Formula	Symmetry	System	Functional	Remark	Result
amorphous Ta37P33Sb30 oxide	-	-	ML-r2SCAN with HSE06's shift	a learned potential made the glass; this method failed a lab check	predicted optical band gap (Tauc) 4.47 eV
ZrTaRh$_2$	Amm2	-	ML-r2SCAN	-	Drude plasma energy ħΩ_p 4.04 eV
SrF$_2$ (110) (Fm$\bar{3}$m)/Sr$_2$PdO$_3$ (001) (Immm)	-	-	ML-r2SCAN+rVV10 with HSE06 band edges	-	band offset VBM(SrF$_2$) − VBM(Sr$_2$PdO$_3$) -4.58 eV
Nd$_5$Ni$_2$Bi	I4/mcm	-	ML-r2SCAN	-	bulk elastic modulus 51.8 GPa
Rb4K2SbAs	P-6m2	interstitial H	an ML model of the study of a defect (r2SCAN, against HSE06's band edges)	further charges may be stable	defect formation enthalpy at mid-gap E$_F$ under the growth conditions most favourable to the defect 0.62 eV
CoAs	Pnma	Co and As on each other's sites, charge: 0	ML-r2SCAN	-	energy cost of swapping two nearby atoms 4.10 eV
TiTaGe2Sb2	P4mm	-	ML-r2SCAN	-	ΔE$_f$ -0.35 eV/atom
Tb$_6$Hf$_3$Co$_4$Sn$_3$TeS$_{15}$	R3m	-	ML-r2SCAN	-	ΔE$_f$ -1.53 eV/atom
Ni3In on amorphous SiO2	-	-	ML-r2SCAN	a learned potential made the glass; this method failed a lab check	effective metal work function 4.18 eV
CdPb$_2$Sb$_2$	R$\bar{3}$m	-	ML-r2SCAN+rVV10	-	ΔE$_f$ 0.01 eV/atom
Al$_5$BiSb$_4$	R3m	-	ML-DD-RSH-CAM with spin-orbit coupling	-	predicted band-gap energy 1.03 eV
Ir$_2$MnAg	P2/m	Ag–Mn antisite pair, charge: 0	ML-r2SCAN	-	energy cost of swapping two nearby atoms 0.14 eV
Be$_3$ScN$_3$	P4/mmm	-	ML-r2SCAN	-	mean linear CTE at 300 K 9.0 ppm/K
amorphous Ti52Zr41Pb7 oxide	-	-	ML-r2SCAN+rVV10	a learned potential made the glass	gravimetric density 5.02 g/cc
La$_3$Sn$_7$ in contact with Cd$_2$SeTe (001)	-	-	ML-r2SCAN with HSE06 band edges	this method failed a lab check	φ$_{Bn}$ -0.37 eV
melt-quenched amorphous (SiO$_2$)$_{0.65}$(SnO$_2$)$_{0.35}$	-	-	ML-r2SCAN+rVV10	a learned potential made the glass	modulus of elasticity in tension 71 GPa